| crystal | symmetry | case | theory | remark | result |
|---|---|---|---|---|---|
| a-Si33.9Al3.8O39.9N22.4 | - | - | ML-r²SCAN | a learned potential made the glass | predicted bandgap with tail states 3.79 eV |
| Li1 S2 Y1 | R-3m, no. 166 | - | ML-r²SCAN | - | εs 18.8 |
| BiGaO3/NaTaO3 (substrate: NdScO3(001)) | - | - | an ML model of a dielectric-dependent hybrid+SOC | this method failed a lab check | valence band step from NaTaO3 to BiGaO3 0.87 eV |
| In3 Se5 Sn1 | P1, no. 1 | - | ML-r2SCAN and r2SCAN+rVV10 | - | εs 20.3 |
| TiAl3 on 6H-SiC(0001) | - | - | ML-r²SCAN | - | interfacial energy γ 1.64 J m⁻² |
| amorphous Sc0.6Y0.4O1.5 on monolayer WS2 | - | - | ML-r2SCAN with hybrid band edges | a learned potential made the glass; this method failed a lab check | conduction band offset (Sc0.6Y0.4O1.5 minus WS2) 2.88 eV |
| ScNiAl2 | Cmcm | (135) surface | ML-RPBE | - | DFT-RPBE adsorption energy E_ads of N -1.76 eV |
| Ni1 O12 Si2 Te1 V2 (1 0 0) | P-1, no. 2 | - | ML-r²SCAN | - | ionization energy 7.24 eV |
| a-Al38.8Si3.4O43.3N14.4 | - | - | ML-r2SCAN+rVV10 | a learned potential made the glass | formation energy per atom -2.68 eV/atom |
| Li3 P2 Sr1 | C2/m, no. 12 | - | ML-r²SCAN | - | predicted electronic band gap 0.71 eV |
| Pb3 Tl1 Y2 (1 3 1) | Cmmm, no. 65 | - | ML-r²SCAN | - | surface energy 0.63 J m⁻² |
| Ga(010) in contact with ZnTiO3(0001) | - | - | ML-r2SCAN+rVV10 with HSE06 band edges | - | Ec − EF at the interface 1.57 eV |
| orthorhombic BaTiO3(010) on zircon-type ZrSiO4(110) | - | - | ML-r2SCAN+rVV10 | this method failed a lab check | work of separation 1.74 J m⁻² |
| Sc4Au3 | I4/mmm | - | ML-GGA-PBEsol | - | compression modulus 102 GPa |
| amorphous Zr80Fe20 oxide | - | - | ML-r2SCAN with HSE06's shift | a learned potential made the glass; this method failed a lab check | predicted band gap energy by the Tauc method 4.45 eV |
| Pmn21 Cu2ZnSiS4(010) on P63/mmc MoS2(0001) | - | - | ML-r2SCAN+rVV10 with HSE06 band edges | - | valence band step from MoS2 to Cu2ZnSiS4 -0.10 eV |